Surrogate-model predictions

ML-r2SCAN+rVV10 predicts that Na2Se (111) [Fm-3m] with a Ti (10-10) [P63/mmc] overlayer (remark: this method failed a lab check: work of separation) has a work of interfacial separation of 0.9 J m-2.
ML-r2SCAN+rVV10 predicts that I4/mcm W2B(211) on I4/mmm ZrAl3(001) has a work of interfacial separation of 4 J m-2.
ML-r2SCAN+rVV10 predicts that Ru (0001) on top of AlN (10−10) (remark: this method failed its lab check) has a work of separation (WoS) of 2.7 J m-2.
ML-r2SCAN+rVV10 gives TiC (100) [Fm-3m] with an YB2 (11-20) [P6/mmm] overlayer a work of interfacial separation of 2.3 J m-2.
ML-r2SCAN+rVV10 predicts that P63/mmc PdTe(10-10) on I41/amd BaCu2O2(001) (remark: this method failed a lab check: work of separation) has a work of interfacial separation of 0.9 J m-2.
ML-r2SCAN+rVV10 predicts that Pt (111) [Fm-3m] with a W5Si3 (110) [I4/mcm] overlayer has a work of interfacial separation of 5.1 J m-2.
ML-r2SCAN+rVV10 predicts that Ag2F (01-11) [P-3m1] with a Sc5Ge3 (10-10) [P63/mcm] overlayer has a work of interfacial separation of 3.4 J m-2.
ML-r2SCAN+rVV10 predicts that CaSnO3 (0001) [R-3] with a NbSe2 (0001) [P63/mmc] overlayer (remark: this method failed a lab check: work of separation) has a work of interfacial separation of 0.5 J m-2.
ML-r2SCAN+rVV10 gives Pm-3m ScPt(110) on I-42d CaGeN2(001) (remark: this method failed a lab check: work of separation) a work of interfacial separation of 2.5 J m-2.
ML-r2SCAN+rVV10 gives AlO2H (100) [Pnma] with a TiN (100) [Fm-3m] overlayer (remark: this method failed a lab check: work of separation) a work of interfacial separation of 0.5 J m-2.
ML-r2SCAN+rVV10 gives P63/mmc Sm(0001) on Fd-3m HfMo2(100) a work of interfacial separation of 3.5 J m-2.
ML-r2SCAN+rVV10 gives I4/mmm MoSi2(110) on P-3m1 SrMg2Sb2(0001) (remark: this method failed a lab check: work of separation) a work of interfacial separation of 1.5 J m-2.
ML-r2SCAN+rVV10 predicts that C2/m NbTe2(10-1) on P4/nmm ZrSiSe(001) has a work of interfacial separation of 0.3 J m-2.
ML-r2SCAN+rVV10 gives Pm-3m ScAl3(100) on Pm-3m SrTiO3(110) (remark: this method failed a lab check: work of separation) a work of interfacial separation of 1.5 J m-2.
ML-r2SCAN+rVV10 gives CuCrO2 (1-102) [R-3m] with an Ir (110) [Fm-3m] overlayer (remark: this method failed a lab check: work of separation) a work of interfacial separation of 2.2 J m-2.
ML-r2SCAN+rVV10 predicts that CdF2 (111) [Fm-3m] with a SrTiO3 (100) [Pm-3m] overlayer has a work of interfacial separation of 0.8 J m-2.
ML-r2SCAN+rVV10 predicts that LuS (100) [Fm-3m] with an YRh2 (111) [Fd-3m] overlayer has a work of interfacial separation of 2 J m-2.
ML-r2SCAN+rVV10 predicts that ScS (100) [Fm-3m] with a PdHg (110) [P4/mmm] overlayer has a work of interfacial separation of 1.3 J m-2.
ML-r2SCAN+rVV10 predicts that CaCd2P2 (0001) [P-3m1] with a Ru7B3 (0001) [P63mc] overlayer (remark: this method failed a lab check: work of separation) has a work of interfacial separation of 2.9 J m-2.
ML-r2SCAN+rVV10 predicts that TiGe2 (010) [Fddd] with a CoGa3 (111) [P42/mnm] overlayer has a work of interfacial separation of 2.1 J m-2.
ML-r2SCAN+rVV10 predicts that BiSe2 (100) [C2/m] with a FeNi3 (110) [Pm-3m] overlayer (remark: this method failed a lab check: work of separation) has a work of interfacial separation of 2.7 J m-2.
ML-r2SCAN+rVV10 gives Pnma Ca2Ge(011) on P42/mnm MgF2(100) a work of interfacial separation of 0.6 J m-2.
ML-r2SCAN+rVV10 predicts that V5Si3 (100) [I4/mcm] with a Co2MnGa (100) [Fm-3m] overlayer has a work of interfacial separation of 4.9 J m-2.
ML-r2SCAN+rVV10 gives Zr (10-10) [P63/mmc] with a MoSi2 (001) [I4/mmm] overlayer a work of interfacial separation of 4.3 J m-2.
ML-r2SCAN+rVV10 gives Ni3N (11-21) [P6322] with a ScSi (001) [Cmcm] overlayer a work of interfacial separation of 3.6 J m-2.
ML-r2SCAN+rVV10 gives La (111) on top of GaN (10−10) (remark: this method failed its lab check) a work of separation (WoS) of 2.6 J m-2.
ML-r2SCAN+rVV10 gives RbErS2 (0001) [R-3m] with a NbSe2 (0001) [P63/mmc] overlayer (remark: this method failed a lab check: work of separation) a work of interfacial separation of 0.4 J m-2.
ML-r2SCAN+rVV10 gives Cd(0001) on TiAl-ended Ti3AlN(001) (antiperovskite structure) (remark: this method has passed no lab check, and failed one on pairs that react) a work of separation (WoS) of 1.7 J m-2.
ML-r2SCAN+rVV10 gives Fd-3m YPt2(110) on P6/mmm ZrB2(0001) a work of interfacial separation of 4.3 J m-2.
ML-r2SCAN+rVV10 predicts that GdScO3 (100) [Pnma] with a MgAu (110) [Pm-3m] overlayer (remark: this method failed a lab check: work of separation) has a work of interfacial separation of 1.3 J m-2.
ML-r2SCAN+rVV10 predicts that ZrC (100) [Fm-3m] with a CuTe (001) [Pmmn] overlayer has a work of interfacial separation of 0.5 J m-2.
ML-r2SCAN+rVV10 gives Fd-3m HfMo2(110) on Pm-3m TaIr3(100) a work of interfacial separation of 5.6 J m-2.